Surrogate-model predictions

- monoclinic HfO2 (P21/c), Fe on Hf's site next to Sr on Hf's site: surrogate hybrid DFT (HSE06) binding energy of the complex for Fe(Hf)′′ + Sr(Hf)′′ -> (Fe(Hf)–Sr(Hf))′′′′ (isolated defects minus complex) -0.66 eV
- GaN, Nb–As complex (Nb(Ga)–As(N)): estimated hybrid DFT (HSE06) binding energy of the complex for neutral defects (isolated defects minus complex) 0.45 eV
- quartz (SiO2) (P3221), Cu–vacancy complex (Cu(i)–V(O)): ML-predicted hybrid DFT (HSE06) binding energy of the complex for EF at the CBM (isolated defects minus complex) 0.86 eV
- 4H-SiC (P63mc), Be on Si's site next to interstitial N: ML-estimated hybrid DFT (HSE06) binding energy of the complex for neutral defects (isolated defects minus complex) 3.46 eV